Surrogate-model predictions

## C2/m Pt3Si(10-1) on Fd-3m YPt2(100)
ML-predicted r2SCAN+rVV10 results
interface separation energy: 3.83 J/m2

## body-centered tetragonal In(110) deposited on NaCl-type ThGe(100)
ML-predicted r2SCAN+rVV10 results
interface separation energy: 1.35 J/m2

## cubic BaS(100) deposited on tetragonal K2PdCl4(001)
ML-predicted r2SCAN+rVV10 results
interface separation energy: 0.28 J/m2

## Pbcn BiVO4(010) on Fm-3m LiCl(100)
ML-predicted r2SCAN+rVV10 results
interface separation energy: 0.66 J/m2

## F-43m AlAs(100) on I-4 ZnGa2Se4(100)
ML-predicted r2SCAN+rVV10 results
interface separation energy: 1.42 J/m2

## orthorhombic ScGe(111) deposited on tetragonal AgInS2(101)
ML-predicted r2SCAN+rVV10 results
remark: this method failed a lab check: work of separation
interface separation energy: 1.07 J/m2

## hexagonal WB2(0001) deposited on pyrite-type PdSb2(111)
ML-predicted r2SCAN+rVV10 results
interface separation energy: 3.17 J/m2

## cubic ZrRh3(110) deposited on orthorhombic Ca2SnO4(101)
ML-predicted r2SCAN+rVV10 results
remark: this method failed a lab check: work of separation
interface separation energy: 2.13 J/m2

## P63/mmc Ru(0001) on R-3c AlF3(10-11)
ML-predicted r2SCAN+rVV10 results
remark: this method failed a lab check: work of separation
interface separation energy: 0.63 J/m2

## Mo(110)/TiSi2(001) (C54 structure) interface
ML-predicted r2SCAN+rVV10 results
remark: this method has passed no lab check, and failed one on pairs that react
work of interfacial separation per unit area: 4.49 J/m2

## fcc Ag(110) deposited on tetragonal LaOF(101)
ML-predicted r2SCAN+rVV10 results
remark: this method failed a lab check: work of separation
interface separation energy: 0.71 J/m2

## P42/mnm MoO2(001) on R-3c GaF3(10-14)
ML-predicted r2SCAN+rVV10 results
remark: this method failed a lab check: work of separation
interface separation energy: 1.56 J/m2

## TiN(001)/Al2O3(11−20) (corundum structure) interface
ML-predicted r2SCAN+rVV10 results
remark: this method failed a lab check: a work of adhesion's change between two substrates
work of interfacial separation per unit area: 0.91 J/m2

## orthorhombic Nb2B3(010) deposited on cubic Li2S(111)
ML-predicted r2SCAN+rVV10 results
remark: this method failed a lab check: work of separation
interface separation energy: 1.44 J/m2

## Ag(111)/AlN(11−20) (wurtzite type) interface
ML-predicted r2SCAN+rVV10 results
remark: this method failed its lab check
work of interfacial separation per unit area: 1.15 J/m2

## P63/mmc Cd(10-11) on Fm-3m CsH(100)
ML-predicted r2SCAN+rVV10 results
remark: this method failed a lab check: work of separation
interface separation energy: 0.67 J/m2